# Learned estimates of DFT results for known or invented materials (not simulated directly)

Within ML-r²SCAN, GdPdF6 (Fm-3m) is found to have a formation energy of -2.9 eV/atom. Within ML-rev-vdW-DF2, LiZr2N3 (Cmcm) is found to have a predicted band gap of 0.5 eV. Within ML-r²SCAN, CsNi12Be8CdSb4 (Pmmm) is found to have a bulk modulus of 63 GPa. Within ML-r²SCAN, the (111) surface plane of Au2PdIn (F-43m) is found to have a work function of 4.7 eV.